Ba4In7 [Immm] by ML-r2SCAN+rVV10 → formation energy -0.59 eV/atom
GaIn5Mg14Ni7Tb7 [P-43m] by ML-r2SCAN → formation energy -0.30 eV/atom
IO5PdY [P2/m] by ML-r2SCAN → formation energy -1.47 eV/atom
Au4C3Ta3W2 [P4/mmm] by ML-r2SCAN → formation energy -0.24 eV/atom
CaCu2SrZn2 [P-3m1] by ML-r2SCAN → formation energy -0.18 eV/atom
Ge2LaNiPd [I-4m2] by ML-r2SCAN → formation energy -0.77 eV/atom
Dy6H8Se5 [R-3m] by ML-r2SCAN+rVV10 → formation energy -1.45 eV/atom
O6SiTe2 [P2_1/m] by ML-HSE06+D3 → formation energy -1.61 eV/atom
Hg(NH2)I [Pmma] by ML-rev-vdW-DF2 → formation energy -0.22 eV/atom
Li3O3Sc [Pmn2_1] by ML-r2SCAN → formation energy -2.67 eV/atom
Au3CuLa2Pd4 [P-4m2] by ML-r2SCAN → formation energy -0.63 eV/atom
La6InGaN4 [P63/mmc] by ML-r2SCAN+rVV10 → formation energy -1.22 eV/atom
AsGa5S9Se [C2/m] by ML-r2SCAN → formation energy -0.58 eV/atom
BiNaO4Ti [Pbcm] by ML-r2SCAN+rVV10 → formation energy -2.38 eV/atom
B23SiW8 [P1] by ML-r2SCAN → formation energy -0.22 eV/atom
Co9Ge3Rh5Si15 [P-62m] by ML-r2SCAN → formation energy -0.43 eV/atom